Q: What does ML-HSE06 give for the (201) facet of PdSiS₃ [#51] (from the bulk band edges)?
A: The ionization potential (IP) is 6.49 eV.

Task: estimate the ML-r²SCAN on a learned potential's paths result for palladium diffusion via vacancies in Pd₂Ga [#62] (path: the easiest).
Answer: diffusion barrier 0.99 eV

Q: What does ML-r²SCAN with HSE06's shift give for amorphous 64.3HfO₂·27.6TiO₂·6.1ZrO₂·2Al₂O₃ (remark: a learned potential made the glass; this method failed a lab check)?
A: The estimated optical band gap Eg from the Tauc plot is 4.32 eV.

Task: estimate the ML-r²SCAN+rVV10 result for MgPdAl [Pnma].
Answer: estimated bandgap energy 0.00 eV

Q: What does ML-r²SCAN+rVV10 with HSE06 band edges give for Al on Sn's site in BaAu2SnS4 [C2221] (remark: further charges may be stable)?
A: The (0/−1) thermodynamic transition level above the valence band edge is 0.03 eV.

Q: What does ML-r²SCAN with HSE06 band edges give for nitrogen at the oxygen position in lanthanum hafnium oxide [#227] (remark: further charges may be stable)?
A: The (0/−1) thermodynamic transition level above the valence band edge is 1.90 eV.

Q: What does ML-r²SCAN give for Al₄Mo₂Er [#139]?
A: The bulk elastic modulus is 140 GPa.

Q: What does ML-r²SCAN+rVV10 give for bilayer GeO (remark: this method failed a lab check)?
A: The interfacial work of separation is 0.439 J/m^2.